# Properties predicted by machine learning (not simulated directly)

Fe2UO6 (space group P-31m); ML-r²SCAN+U; energy offset of the next same-spin conduction band: 0.02 eV